Approximate values from a learned model for possibly hypothetical materials (not calculations):

- ordered K₀.₇₅Rb₀.₂₅Mg₀.₅Cd₀.₅Cl₃ [Pm, monoclinic]: ML-r2SCAN+U+rVV10 CBM effective mass 0.51 mₑ
- C₁₃H₁₄CdCl₂N₂ [P2/c, monoclinic]: ML-r2SCAN+rVV10 CBM effective mass 4.8 mₑ
- F₄MnSn [C2/c, monoclinic]: ML-r2SCAN+U CBM effective mass 0.81 mₑ
- ordered Na₂.₅Li₁.₅ZrS₄ [C2/c, monoclinic]: ML-r2SCAN CBM effective mass 1.32 mₑ
- GaN₄Sr₂Ta [Pmn2₁, orthorhombic]: ML-r2SCAN CBM effective mass 0.56 mₑ
- CuS₄ScY₂ [Cmcm, orthorhombic]: ML-r2SCAN CBM effective mass 0.70 mₑ
- Cr₂FeLi₃Se₆ [R3m, rhombohedral]: ML-HSE06 CBM effective mass 3.3 mₑ
- Ra2ZrO4 [Pbam]: ML-r2SCAN CBM effective mass 0.51 mₑ
- Se₄Tl₂VY [P2/m, monoclinic]: ML-r2SCAN CBM effective mass 1.80 mₑ
- Br₄F₂Tl₂Zr [C2/m, monoclinic]: ML-r2SCAN+rVV10 CBM effective mass 1.38 mₑ
- Fe₂HoO₅Sr [Pmma, orthorhombic]: ML-r2SCAN+U CBM effective mass 1.32 mₑ
- MgO₆Pb₂V [R3̄, rhombohedral]: ML-r2SCAN+U CBM effective mass 1.72 mₑ
- Ba2In5As5 [Pnma]: ML-r2SCAN+rVV10 CBM effective mass 0.32 mₑ
- Ac₂AsBrH₂ [P3̄m1, trigonal]: ML-r2SCAN CBM effective mass 0.41 mₑ
- H₃KNi [Pnma, orthorhombic]: ML-r2SCAN CBM effective mass 1.02 mₑ
- GeN₄Sc₂Sr [Cmcm, orthorhombic]: ML-r2SCAN CBM effective mass 0.48 mₑ
- AgFeIBr3 [P1]: ML-r2SCAN+rVV10 CBM effective mass 17.4 mₑ
- CsLa2AgSe2S2 [Pc]: ML-r2SCAN+rVV10 CBM effective mass 0.89 mₑ
- Ge₂HNbSe₉Te₃ [P6₃, hexagonal]: ML-r2SCAN+rVV10 CBM effective mass 1.15 mₑ
- F₁₀FeLiNaSn [C2/m, monoclinic]: ML-r2SCAN CBM effective mass 12.8 mₑ
- F₆KTl₂Y [P3m1, trigonal]: ML-r2SCAN CBM effective mass 0.71 mₑ
- ordered CeOI₀.₅Br₀.₅ [P4mm, tetragonal]: ML-r2SCAN+U CBM effective mass 2.55 mₑ
- HfO₆PdRa₂ [Fm3̄m, cubic]: ML-r2SCAN CBM effective mass 0.51 mₑ
- Bi₂GeO₅ [Cmcm, orthorhombic]: ML-r2SCAN CBM effective mass 0.45 mₑ
- H₆C₃N₄O₃ [Cmc2₁, orthorhombic]: ML-r2SCAN+rVV10 CBM effective mass 4.3 mₑ
- Al2GeSe4 [Cccm]: ML-r2SCAN CBM effective mass 0.53 mₑ
- Na₂O₄OsRb₂ [C2/m, monoclinic]: ML-r2SCAN CBM effective mass 14.2 mₑ
- Na2Ga2SiSnS7 [P-1]: ML-r2SCAN CBM effective mass 1.08 mₑ
- RbInHgSe3 [Cmcm]: ML-r2SCAN+rVV10 CBM effective mass 0.169 mₑ
- Cd₂F₆Ra [P3̄1m, trigonal]: ML-r2SCAN+U CBM effective mass 0.53 mₑ
- C₁₅H₁₈N₂O₂ [P1, triclinic]: ML-r2SCAN+rVV10 CBM effective mass 6.3 mₑ
- AgCo₂F₈Rb [Cc, monoclinic]: ML-r2SCAN+U CBM effective mass 24.5 mₑ